Surrogate-model predictions

With surrogate r²SCAN+rVV10, we obtain for R-3m Bi(01-12) on F-43m BeS(110) (remark: this method failed a lab check: work of separation) a W_sep of 0.3 J m⁻².
With surrogate r²SCAN+rVV10, we obtain for a cubic YIr2(111)/face-centered cubic Al(111) junction a W_sep of 3.8 J m⁻².
Calculations on a tetragonal MgF2(100)/monoclinic ZrS3(001) junction with surrogate r²SCAN+rVV10 yield a W_sep of 0.2 J m⁻².
Calculations on a rhombohedral Sb(01-15)/hexagonal CdSe(10-10) junction with surrogate r²SCAN+rVV10 (remark: this method failed a lab check: work of separation) yield a W_sep of 0.4 J m⁻².
With surrogate r²SCAN+rVV10, we obtain for Pm-3m Ni3Ge(111) on P-3m1 PtSe2(0001) a W_sep of 1.3 J m⁻².
With surrogate r²SCAN+rVV10, we obtain for P4/mmm CuAu(001) on I4/mmm XeF2(101) (remark: this method failed a lab check: work of separation) a W_sep of 2.6 J m⁻².
With surrogate r²SCAN+rVV10, we obtain for an orthorhombic V3B4(001)/hexagonal PtSn(10-10) junction a W_sep of 2.9 J m⁻².
With surrogate r²SCAN+rVV10, we obtain for a cubic Fe(110)/orthorhombic Cu2ZnSiS4(010) junction (remark: this method failed a lab check: work of separation) a W_sep of 1.4 J m⁻².
Calculations on Pnma SrRuO3(100) on I4/m Hf5Te4(110) with surrogate r²SCAN+rVV10 yield a W_sep of 1.8 J m⁻².
With surrogate r²SCAN+rVV10, we obtain for P4/mmm TaRu(101) on R-3m KNdS2(10-14) (remark: this method failed a lab check: work of separation) a W_sep of 1.4 J m⁻².
With surrogate r²SCAN+rVV10, we obtain for a tetragonal Ti5Se4(100)/trigonal MgBr2(0001) junction (remark: this method failed a lab check: work of separation) a W_sep of 0.2 J m⁻².
Calculations on a cubic CoCr2O4(110)/cubic CsAu(110) junction with surrogate r²SCAN+rVV10 yield a W_sep of 1.1 J m⁻².
Calculations on a tetragonal Nb21S8(100)/L12 TmIn3(100) junction with surrogate r²SCAN+rVV10 yield a W_sep of 2.4 J m⁻².
Calculations on a L12 VRh3(111)/trigonal SrMg2As2(0001) junction with surrogate r²SCAN+rVV10 (remark: this method failed a lab check: work of separation) yield a W_sep of 1.9 J m⁻².
With surrogate r²SCAN+rVV10, we obtain for a cubic V3Ge(100)/tetragonal CoPt(100) junction a W_sep of 4.4 J m⁻².
Calculations on I4/mmm WSi2(101) on P-3m1 TiS2(0001) with surrogate r²SCAN+rVV10 (remark: this method failed a lab check: work of separation) yield a W_sep of 1 J m⁻².
With surrogate r²SCAN+rVV10, we obtain for a rhombohedral LaAlO3(0001)/orthorhombic GdAlO3(110) junction a W_sep of 4.4 J m⁻².
Calculations on a 4H SiC(0001)A/cubic KCl(100) junction with surrogate r²SCAN+rVV10 yield a W_sep of 0.3 J m⁻².
Calculations on a hexagonal Mg(10-10)/rhombohedral La4Ti3O12(01-12) junction with surrogate r²SCAN+rVV10 (remark: this method failed a lab check: work of separation) yield a W_sep of 1.1 J m⁻².
Calculations on P63/mmc Zr(0001) on Pm-3m NbIr3(100) with surrogate r²SCAN+rVV10 yield a W_sep of 6.2 J m⁻².
With surrogate r²SCAN+rVV10, we obtain for an orthorhombic AlGaN2(100) [wurtzite (11-20)]/t-ZrO2(100) junction a W_sep of 2 J m⁻².
With surrogate r²SCAN+rVV10, we obtain for the KMgF3(110)/Rh(001) interface (remark: this method failed a lab check: a work of adhesion's change between two substrates) a W_sep of 0.7 J m⁻².
With surrogate r²SCAN+rVV10, we obtain for a B2 ThTe(110)/TiO2(112) (I4_1/amd) junction (remark: this method failed a lab check: work of separation) a W_sep of 1.7 J m⁻².
With surrogate r²SCAN+rVV10, we obtain for the HfSi2(101)/Pt(111) interface (remark: this method has passed no lab check, and failed one on pairs that react) a W_sep of 4.3 J m⁻².
With surrogate r²SCAN+rVV10, we obtain for a cubic MgAl2O4(100)/cubic AlP(110) junction a W_sep of 2.4 J m⁻².
With surrogate r²SCAN+rVV10, we obtain for a full-Heusler Co2MnGe(111)/tetragonal Ba3In2O6(001) junction (remark: this method failed a lab check: work of separation) a W_sep of 1.5 J m⁻².
With surrogate r²SCAN+rVV10, we obtain for the rutile-type TiO2(101)/Ce(001) interface (remark: this method failed a lab check: a work of adhesion's change between two substrates) a W_sep of 2.5 J m⁻².
With surrogate r²SCAN+rVV10, we obtain for the Nb2C(01−11)/Cu(001) interface (remark: this method has passed no lab check, and failed one on pairs that react) a W_sep of 3.3 J m⁻².
Calculations on Fm-3m Pt(111) on Pm-3m TbHg(100) with surrogate r²SCAN+rVV10 yield a W_sep of 4.9 J m⁻².
Calculations on Pnma Sb2S3(101) on Fm-3m CaS(100) with surrogate r²SCAN+rVV10 yield a W_sep of 0.4 J m⁻².
Calculations on P6/mmm YCo5(11-21) on P42/mnm IrO2(110) with surrogate r²SCAN+rVV10 yield a W_sep of 3.4 J m⁻².
With surrogate r²SCAN+rVV10, we obtain for a cubic Ni3Ge(111)/monoclinic MoO2(10-1) junction a W_sep of 1.3 J m⁻².